Approximate values from a learned model for real and hypothetical materials (not first-principles results)

a-TaInTe (atomic ratio Ta:In:Te = 9:8:83) / ML-r²SCAN+rVV10 (remark: a learned potential made the glass) / Young's modulus: 21.9 GPa
a-Si–Y–O–N (33 at.% Si, 6.3 at.% Y, 31.6 at.% O and 29.2 at.% N) / ML-r²SCAN+rVV10 (remark: a learned potential made the glass) / Young's modulus: 144 GPa
a-Zr–Mg–O–N (24.6 at.% Zr, 20.1 at.% Mg, 27.7 at.% O and 27.7 at.% N) / ML-r²SCAN+rVV10 (remark: a learned potential made the glass) / Young's modulus: 136 GPa
a-InSiSe (atomic ratio In:Si:Se = 8:22:70) / ML-r²SCAN+rVV10 (remark: a learned potential made the glass) / Young's modulus: 14.5 GPa
a-B–Si–O–N (22.7 at.% B, 17.1 at.% Si, 43.9 at.% O and 16.2 at.% N) / ML-r²SCAN+rVV10 (remark: a learned potential made the glass) / Young's modulus: 66 GPa
a-Ta–Zr–Hf–O (17.4 at.% Ta, 8.2 at.% Zr, 4.9 at.% Hf and 69.6 at.% O) / ML-r²SCAN+rVV10 (remark: a learned potential made the glass) / Young's modulus: 110 GPa
a-Si–Ge–O (23 at.% Si, 10.3 at.% Ge and 66.7 at.% O) / ML-r²SCAN+rVV10 (remark: a learned potential made the glass) / Young's modulus: 60 GPa
a-GeSiTe (atomic ratio Ge:Si:Te = 11:28:61) / ML-r²SCAN+rVV10 (remark: a learned potential made the glass) / Young's modulus: 19.4 GPa
amorphous Ge19Te35Se46 / ML-r²SCAN+rVV10 (remark: a learned potential made the glass) / Young's modulus: 16.0 GPa
a-Al–W–La–O (29.1 at.% Al, 4.5 at.% W, 3.7 at.% La and 62.7 at.% O) / ML-r²SCAN+rVV10 (remark: a learned potential made the glass) / Young's modulus: 119 GPa
a-GeSbSeS (atomic ratio Ge:Sb:Se:S = 11:17:63:9) / ML-r²SCAN+rVV10 (remark: a learned potential made the glass) / Young's modulus: 16.2 GPa
a-BC (atomic ratio B:C = 72:28, density 2.487 g/cm³) / ML-r²SCAN+rVV10 (remark: a learned potential made the glass) / Young's modulus: 379 GPa